Machine-learning estimates, not calculations

Task: estimate the ML-predicted r²SCAN+rVV10 result for P4/mbm YB4(100) on Fd-3m Bi2Ru2O7(111).
Answer: work of separation 3.38 J m⁻²

Q: What does ML-predicted r²SCAN+rVV10 give for rhombohedral thallium(I) oxide (0001) with an orthorhombic Pd$_2$B (110) overlayer (remark: this method failed a lab check: work of separation)?
A: The work of separation is 1.21 J m⁻².

Q: What does ML-predicted r²SCAN+rVV10 give for tetragonal silver orthosilicate (110) with a monoclinic ditellurium pentoxide (001) overlayer?
A: The work of separation is 0.84 J m⁻².

Task: estimate the ML-predicted r²SCAN+rVV10 result for monoclinic zirconium triselenide (001) with a bcc niobium (110) overlayer (remark: this method failed a lab check: work of separation).
Answer: work of separation 3.19 J m⁻²

Q: What does ML-predicted r²SCAN+rVV10 give for hexagonal cadmium sulfide (0001)A with a cubic iridium (111) overlayer (remark: this method failed a lab check: work of separation)?
A: The work of separation is 2.01 J m⁻².

Q: What does ML-predicted r²SCAN+rVV10 give for cubic iridium (110) with a B2 ErMg (110) overlayer?
A: The work of separation is 4.94 J m⁻².

Q: What does ML-predicted r²SCAN+rVV10 give for rock-salt gadolinium antimonide (100) with a CsCl-type NdHg (100) overlayer?
A: The work of separation is 1.87 J m⁻².

Task: estimate the ML-predicted r²SCAN+rVV10 result for tetragonal lanthanum oxychloride (001) with a cubic aluminum phosphide (100) overlayer.
Answer: work of separation 0.35 J m⁻²